{"compound": "Ba0.5Ca0.5Zr0.25Sn0.75O3/PbZr0.5Ti0.5O3 on PbSnO3(001)", "method": "an ML model of a dielectric-dependent hybrid+SOC", "remark": "this method failed a lab check", "hole barrier from the first layer into the second [eV]": -1.57}
{"compound": "NaTa0.25Sb0.75O3/KTa0.75Sb0.25O3 on KTa0.25Nb0.75O3(001)", "method": "an ML model of a dielectric-dependent hybrid+SOC", "remark": "this method failed a lab check", "hole barrier from the first layer into the second [eV]": -0.10}
{"compound": "β-Al0.25In0.25Ga1.5O3/β-Al0.5Ga1.5O3 on β-Al0.25Ga1.75O3(010)", "method": "an ML model of a dielectric-dependent hybrid+SOC", "remark": "this method failed a lab check", "hole barrier from the first layer into the second [eV]": -0.04}
{"compound": "KTaO3/NaNbO3 interface on a (001) CaZrO3 substrate", "method": "an ML model of a dielectric-dependent hybrid+SOC", "remark": "this method failed a lab check", "hole barrier from the first layer into the second [eV]": -0.18}
{"compound": "β-(AlxGa1−x)2O3 (x = 0.125)/β-Al0.25In0.5Ga1.25O3 interface on a (010) β-AlGaO3 substrate", "method": "an ML model of a dielectric-dependent hybrid+SOC", "remark": "this method failed a lab check", "hole barrier from the first layer into the second [eV]": -0.18}
{"compound": "BaTiO3/NaTaO3 on PbSnO3(001)", "method": "an ML model of a dielectric-dependent hybrid+SOC", "remark": "this method failed a lab check", "hole barrier from the first layer into the second [eV]": 0.30}
{"compound": "AgSbO3/AgTaO3 interface on a (001) BaTiO3 substrate", "method": "an ML model of a dielectric-dependent hybrid+SOC", "remark": "this method failed a lab check", "hole barrier from the first layer into the second [eV]": 0.09}
{"compound": "BaSnO3/SrTiO3 interface on a (001) BaSn0.5Ti0.5O3 substrate", "method": "an ML model of a dielectric-dependent hybrid+SOC", "remark": "this method failed a lab check", "hole barrier from the first layer into the second [eV]": -0.89}